Estimates, from a fitted model

# ML-estimated band gap [eV]; ML-estimated CTE [×10⁻⁶ K⁻¹]
Li2Sr0.3Ba0.7SnS4: 3.0 14.9
BeCu2SnS4: 1.7 9.5
GeB2: 1.8 6.3
Rb0.09Cs0.91PbI3: 1.8 33.5
KEuGeSe4 (space group P21): 1.4 20.1
La2Sc0.08Fe1.92S5: 0.79 14.5
K2SnBr5.72I0.28: 2.5 37.0
EuInO3: 3.2 7.8
AgLa2NaS5Sr: 2.5 16.3
Sr3Al2Si6S18: 3.9 12.0
TiNiW0.007Te0.021O3: 2.5 9.9
CdSiN2: 3.2 4.8
Cu1.8915Tl0.0585PdGe0.37Si0.64Se4: 1.2 8.7
Ba3SnSb2Se7.52O0.48: 1.1 15.9
In2Mo2O7: 0.8 6.9
Pr2TeSe6: 1.0 14.7
Nd3SiAgS7: 2.6 10.8
Sr2Sb2Te3O2: 1.1 19.0
Cs2NaScBr6 (space group Fm-3m): 4.3 33.1
Cs0.3K0.7NiCl3: 3.3 28.7
V2AlAg3O8: 2.4 10.4
Sn0.98Co0.02O2: 3.7 4.1
Tl0.15Cu0.851Ga4.386Se8.613: 1.7 9.6
RbMg0.1W1.9O6: 3.2 10.5